A fitted model's guesses (not calculations):

Calculations on a VGe2 contact to AlAs(110) with ML-r2SCAN yield an interfacial energy per unit area (γ_int) of 1.2 J/m².

Calculations on VH2 on InAlP2(110) with ML-r2SCAN yield an interfacial energy per unit area (γ_int) of 1.1 J/m².

With ML-r2SCAN, we obtain for Er on In2AsP(110) an interfacial energy per unit area (γ_int) of -3.7 J/m².

Calculations on a Ni2Ga3 contact to AlGaSb2(110) with ML-r2SCAN yield an interfacial energy per unit area (γ_int) of 0.9 J/m².

With ML-r2SCAN, we obtain for a NbO contact to CdTe(001) an interfacial energy per unit area (γ_int) of -0.4 J/m².

Calculations on a LaSi contact to O-terminated diamond(001) with ML-r2SCAN yield an interfacial energy per unit area (γ_int) of -4.8 J/m².

With ML-r2SCAN, we obtain for a Hf contact to Ga2AsSb(001) an interfacial energy per unit area (γ_int) of -0.6 J/m².

Calculations on a PdSn4 contact to SiGe(110) with ML-r2SCAN yield an interfacial energy per unit area (γ_int) of 0.6 J/m².

With ML-r2SCAN, we obtain for a HfSi contact to In2AsP(001) an interfacial energy per unit area (γ_int) of 0.6 J/m².

With ML-r2SCAN, we obtain for AuCu3 on O-terminated diamond(001) an interfacial energy per unit area (γ_int) of -0.9 J/m².

Calculations on a PtSn contact to ZnO(10-10) with ML-r2SCAN yield an interfacial energy per unit area (γ_int) of 1.2 J/m².

Calculations on Sb on CdZnTe2(001) with ML-r2SCAN yield an interfacial energy per unit area (γ_int) of 0.6 J/m².

Calculations on a PdCu contact to AlGaN2(10-10) with ML-r2SCAN yield an interfacial energy per unit area (γ_int) of 1.8 J/m².

Calculations on Mg5Ga2 on InGaP2(001) with ML-r2SCAN yield an interfacial energy per unit area (γ_int) of 0.0 J/m².

With ML-r2SCAN, we obtain for a HfB2 contact to ZnSe(001) an interfacial energy per unit area (γ_int) of 1.1 J/m².

With ML-r2SCAN, we obtain for a Lu5Si3 contact to AlN(0001) an interfacial energy per unit area (γ_int) of 1.6 J/m².